amorphous La34Si28Al27Zr11 oxide was studied in ML-r2SCAN with HSE06's shift (remark: a learned potential made the glass; this method failed a lab check), where its predicted Tauc gap equals 5.90 eV.

Within ML-r2SCAN+rVV10, a dilute Al dopant in rhombohedral antimony in R3̄m, No. 166 is found to have a solution enthalpy referenced to the pure solute element of 0.34 eV.